Estimates for ideal, clean interfaces

Compound; Functional; Separation work [J m-2]
Hf2Si(211) (I4/mcm)/Hf2Ge(211) (I4/mcm); estimated r²SCAN+rVV10; 3.9
Mg(0001) (P63/mmc)/Nb(111) (Im-3m); estimated r²SCAN+rVV10; 2.38